Surrogate-model predictions

## β-SiC, (Feᵢ + Ta_C) complex
ML-estimated HSE06 results
remark: shallow levels aren't counted
double donor level (2+/+) below Ec: 0.87 eV

## monoclinic HfO2 (P21/c), Fe on Hf's site next to interstitial Na
surrogate HSE06 results
pairing energy (positive if bound) for neutral pair from neutral constituents: 5.11 eV